Estimates, from a fitted model

Columns: ML-estimated high-frequency dielectric constant; ML-estimated Debye characteristic temperature [K]; ML-estimated highest phonon frequency ω_max [cm^-1]; ML-estimated volume per atom [Å³]; ML-estimated coefficient of thermal conductivity [W/(m K)]
Y2TeS2 = 6.5 251 295 28.1 2.72
Al0.9In0.1N = 4.34 820 795 10.90 18.9
Zn2LiF5 = 2.10 405 598 11.04 3.16
SrLaAsO = 7.2 283 399 24.0 2.54
Tb0.4B0.6O0.96 = 4.07 466 1314 11.62 7.8
Na6Tb2Mn3Tl2Te10 = 7.0 156 211 31.0 0.63
CoGe2F11 = 2.00 279 747 13.06 2.16
Nb3N5 = 13.3 614 806 10.71 12.0